1. YIrB4 [Cmmm, #65]: ML-r2SCAN bulk modulus B 233 GPa
2. Sr3Ga3SbSi2O14 [P321, #150], vanadium dopant on an antimony site: ML-HSE06 (remark: further charges may be stable) (0/-) CTL above the VBM 3.32 eV
3. Bi(0001) on BN(0001) (layered boron nitride structure): ML-r2SCAN+rVV10 (remark: this method failed a lab check) work of separation W_sep 0.28 J/m2
4. amorphous Ti0.54Ta0.27P0.15W0.04 alloy: ML-r2SCAN (remark: a learned potential made the glass) mass per unit volume 8.66 g/cc
5. As (0001)/1L phosphorene contact: ML-r2SCAN+rVV10 with HSE06 band edges (remark: this method failed a lab check) barrier height ΦBn 0.61 eV
6. film of ScGe on ZnSe (001): ML-r2SCAN with HSE06 band edges (remark: this method failed a lab check) barrier height ΦBn 0.70 eV
7. film of TiZn2 on Si (111): ML-r2SCAN with HSE06 band edges (remark: this method failed a lab check) barrier height ΦBn 0.35 eV
8. Y2Pd2In [P4/mbm, #127], neutral indium vacancy, In-rich growth conditions: ML-r2SCAN defect formation energy 2.29 eV
9. Cs3Rb3U2AlSe12 [C2, #5]: ML-r2SCAN+rVV10 formation enthalpy -1.31 eV/atom
10. stack with a mixed oxide of carbon (50%) and lanthanum (50%) between amorphous SiO2 and amorphous HfO2: ML-r2SCAN (remark: a learned potential made the glass; this method failed a lab check; the HfO2 is largely crystalline) threshold-voltage change (ΔVTH) -0.609 V
11. AgCd2GaS4 (010) contacted by LaZn (100), coincidence cell 3: ML-r2SCAN+rVV10 with HSE06 band edges (remark: this method failed a lab check) barrier height ΦBn 0.16 eV
12. HoNiGe [P63mc, #186]: ML-r2SCAN free-carrier plasma frequency 3.90 eV
13. Zr(AsO4)F [C2/m]: ML-HSE06 optical dielectric constant 3.20
14. Fr2LiScF6 [Fm-3m, #225], absolute temperature 300 K: ML-r2SCAN monoisotopic lattice thermal conductivity 1.36 W m⁻¹ K⁻¹
15. FeNb2O7 [Cmmm, #65]: ML-r2SCAN+U mh 1.92 m₀
16. CaPdGa2 [Cmcm, #63]: ML-r2SCAN, from the Fermi surface average plasma frequency 5.21 eV